Properties predicted by machine learning (not first-principles results).

Compound; Functional; Remark; Result
non-crystalline Ge0.6Ta0.23Al0.17O2.03; ML-DFT-r2SCAN; a learned potential made the glass; predicted energy gap including band tails 3.77 eV
non-crystalline SiSrOxNy (Si:Sr = 56:44, O:N = 77:23); ML-DFT-HSE06; a learned potential made the glass; predicted energy gap including band tails 4.14 eV
non-crystalline Al0.58Si0.38Ti0.04O1.71; ML-DFT-HSE06; a learned potential made the glass; predicted energy gap including band tails 4.72 eV
non-crystalline Si0.59Al0.28La0.13O1.795; ML-DFT-HSE06; a learned potential made the glass; predicted energy gap including band tails 5.66 eV
amorphous TiO2/Y2O3-doped SiO2 (7.4 mol% TiO2 and 5.8 mol% Y2O3); ML-DFT-r2SCAN; a learned potential made the glass; predicted energy gap including band tails 3.72 eV
non-crystalline Ge0.25Sb0.21Se0.3S0.24; ML-DFT-HSE06; a learned potential made the glass; predicted electronic gap not counting tail states 1.95 eV
non-crystalline Si0.68Y0.24Mg0.08O1.8; ML-DFT-HSE06; a learned potential made the glass; predicted energy gap including band tails 5.81 eV
amorphous Ge25S32Se43; ML-r2SCAN+D3; a learned potential made the glass; predicted electronic gap not counting tail states 2.02 eV
non-crystalline Si0.67Ti0.33O2; ML-DFT-r2SCAN; a learned potential made the glass; predicted energy gap including band tails 3.46 eV
non-crystalline Ga0.34Sb0.08S0.1F0.48; ML-DFT-HSE06; a learned potential made the glass; predicted electronic gap not counting tail states 3.00 eV
non-crystalline SiAlLaOxNy (Si:Al:La = 60:37:3, O:N = 65:35); ML-DFT-r2SCAN; a learned potential made the glass; predicted energy gap including band tails 3.37 eV
amorphous Si76Al17Ti7 oxide; ML-DFT-r2SCAN; a learned potential made the glass; predicted energy gap including band tails 3.44 eV
amorphous Al69La23Ti8 oxide; ML-DFT-HSE06; a learned potential made the glass; predicted energy gap including band tails 4.85 eV
non-crystalline Si0.67Mg0.33O1.67; ML-DFT-r2SCAN; a learned potential made the glass; predicted energy gap including band tails 4.37 eV
amorphous Al49Ta41Si10 oxide; ML-DFT-r2SCAN; a learned potential made the glass; predicted energy gap including band tails 3.80 eV
amorphous Ge13Ga17Se70; ML-r2SCAN+D3; a learned potential made the glass; predicted electronic gap not counting tail states 1.54 eV
non-crystalline AlSiTaOxNy (Al:Si:Ta = 42:42:16, O:N = 89:11); ML-DFT-r2SCAN; a learned potential made the glass; predicted energy gap including band tails 3.22 eV
amorphous Si12Te88; ML-r2SCAN+D3; a learned potential made the glass; predicted electronic gap not counting tail states 0.97 eV
non-crystalline Ge0.65Si0.08As0.07Te0.2; ML-DFT-HSE06; a learned potential made the glass; predicted electronic gap not counting tail states 1.41 eV
non-crystalline MgSiTaTiOxNy (Mg:Si:Ta:Ti = 46:36:16:2, O:N = 69:31); ML-DFT-r2SCAN; a learned potential made the glass; predicted energy gap including band tails 2.90 eV
non-crystalline Si0.54Mg0.25Ta0.21O1.855; ML-DFT-HSE06; a learned potential made the glass; predicted energy gap including band tails 5.11 eV
non-crystalline Si0.5Al0.44Mg0.06O1.72; ML-DFT-HSE06; a learned potential made the glass; predicted energy gap including band tails 5.64 eV
amorphous Sr41Ta21Se20La18 oxide; ML-DFT-r2SCAN; a learned potential made the glass; predicted energy gap including band tails 3.65 eV
amorphous Al2O3/La2O3-doped SiO2 (5.5 mol% Al2O3 and 5 mol% La2O3); ML-DFT-r2SCAN; a learned potential made the glass; predicted energy gap including band tails 4.53 eV
non-crystalline GeMgOxNy (Ge:Mg = 63:37, O:N = 79:21); ML-DFT-HSE06; a learned potential made the glass; predicted energy gap including band tails 3.71 eV
non-crystalline Ga0.16Ge0.18Se0.07S0.59; ML-r2SCAN+D3; a learned potential made the glass; predicted electronic gap not counting tail states 2.09 eV
non-crystalline Ge0.43As0.14Te0.43; ML-r2SCAN+D3; a learned potential made the glass; predicted electronic gap not counting tail states 0.99 eV
amorphous Si34Al29Y22Ta15 oxide; ML-DFT-r2SCAN; a learned potential made the glass; predicted energy gap including band tails 4.16 eV
non-crystalline Si0.89Ta0.11O2.055; ML-DFT-HSE06; a learned potential made the glass; predicted energy gap including band tails 5.83 eV
amorphous Sb12Ge12Te64Se12; ML-r2SCAN+D3; a learned potential made the glass; predicted electronic gap not counting tail states 0.98 eV
amorphous Si88Mg12 oxynitride with 30% N; ML-DFT-HSE06; a learned potential made the glass; predicted energy gap including band tails 4.61 eV
amorphous Si20S3Sb33Se44; ML-DFT-HSE06; a learned potential made the glass; predicted electronic gap not counting tail states 1.86 eV